Rough figures, taken from calculations and perturbed at random

Within approximate HSE, C_O–S_O in monoclinic hafnium oxide (remark: a level of C_O–S_O may be missing) is found to have a (2−/0) transition level above the valence band of 3.31 eV.

C on Al's site next to interstitial O in α-Al2O3 in R-3c was studied in approximate HSE (remark: some electrons of C_Al–O_i(-5) may be the host's own; C_Al–O_i(-5) may not be converged), where its (5−/3−) transition level above the valence band equals 7.19 eV.